Source of all values: a machine-learned model estimating the named method's output, not calculations or measurements. Some random noise has been added.

Checked the ML-estimated hybrid DFT (HSE06) binding energy (positive if they attract) (between neutral defects) for a complex of W in an interstitial position and Li in an interstitial position in diamond cubic Si (Fd-3m, #227) and got 1.07 eV.
We consider a magnesium atom occupying a silicon lattice site paired with a sodium atom occupying a germanium lattice site in zinc-blende SiGe (an ordered alloy), for which the ML-estimated hybrid DFT (HSE06) pairing energy (neutral pair from neutral constituents, positive means attraction) is 2.05 eV.
ML-estimated hybrid DFT (HSE06) binding energy (positive if they attract) (between neutral defects) for Zr on Si's site next to interstitial Cl in diamond cubic Si (Fd-3m): 2.3 eV.
The ML-estimated hybrid DFT (HSE06) attachment energy (one extra neutral interstitial joining a neutral cluster, positive if bound) for the complex formed when a single Zr interstitial joins a vacancy whose nearest neighbours include two N in diamond-cubic Ge (Fd-3m) is 4.7 eV.
With ML-estimated hybrid DFT (HSE06), the incremental binding energy (separate cluster and interstitial minus the combined complex, all neutral) for the defect in α-germanium made by adding the C_i defect to the vacancy-centred InV cluster is 4.1 eV.
For the S_Ge-Ni_i complex in zinc-blende SiGe (F-43m, atomically ordered alloy), the complex binding energy (neutral defects, energy released on pairing) expected from ML-estimated hybrid DFT (HSE06) is about 1.16 eV.
The attachment energy (one extra neutral interstitial joining a neutral cluster, positive if bound) that ML-estimated hybrid DFT (HSE06) assigns to a single Se3V defect in diamond-cubic Ge (Fd-3m, cubic) after capturing interstitial Mo is about 1.63 eV.
